Crystal  Symmetry  Case  Theory  Remark  Result
Sn2Se3S  #164  -  ML-vdW-DF3-opt2  -  formation enthalpy -0.4 eV/atom
Mn3Ru2RhAs3  #38  -  ML-r2SCAN  -  predicted band-gap energy 0.0 eV
CaZrxGe1−xO3 (x = 0.5)/BiScO3 heterojunction on BaTiO3(001)  -  -  an ML model of a dielectric-dependent hybrid + spin-orbit coupling  this method failed a lab check  ΔEc (BiScO3 relative to CaZr0.5Ge0.5O3) -1.4 eV
LuPdP  #62  -  ML-r2SCAN  -  formation enthalpy -1.3 eV/atom
CuCr/amorphous SiO2 stack  -  -  ML-r2SCAN  a learned potential made the glass; this method failed a lab check  effective metal work function 4.0 eV
SrSe  #225  point defect N_Se  ML-r2SCAN+rVV10 with HSE06 band edges  further charges may be stable  charge-state transition level (0/−) referenced to the VBM 1.5 eV
Rb3AsSe4  #62  (101) facet, from the bulk band edges  ML-r2SCAN+rVV10  -  ionization potential (IP) 4.5 eV
ZnBa3O7  P-1  -  ML-r2SCAN+U  without LO-TO splitting  ω_max(Γ) 936 cm^-1
Si(100) [Fd-3m] on top of Si(110) [Fd-3m], coincidence cell 2  -  -  ML-r2SCAN+rVV10 with HSE06 band edges  -  ΔEv (film relative to the substrate) 0.1 eV
Sc9ThN10  #83  (211) facet  ML-RPBE  -  adsorption energy of atomic hydrogen at the GGA-RPBE level -0.3 eV
Rb2CuVO4  Cmc21  interstitial Rb, in the growth that favours it most  ML-r2SCAN with HSE06 band edges  further charges may be stable  formation energy for EF in the middle of the band gap 1.3 eV
Ta5O7  Cmmm  -  ML-r2SCAN  -  bulk modulus K 239 GPa
Sr2SnS4  Pnma  (010) surface, from the bulk band edges  ML-r2SCAN+rVV10  -  ionization potential (IP) 5.6 eV
InxAl1−xP (x = 0.5625)/In0.8125Al0.1875As0.6875P0.3125 heterojunction on AlP0.5625Sb0.4375(001)  -  -  ML-HSE06 + spin-orbit coupling  this method failed a lab check  ΔEv (In0.5625Al0.4375P relative to In0.8125Al0.1875As0.6875P0.3125) -0.6 eV
a-In46Te54  -  -  ML-r2SCAN with HSE06's shift  a learned potential made the glass; this method failed a lab check  predicted optical gap E_opt from Tauc extrapolation 0.8 eV
Au2MgNi2CuP3  #38  -  ML-r2SCAN  -  formation enthalpy -0.3 eV/atom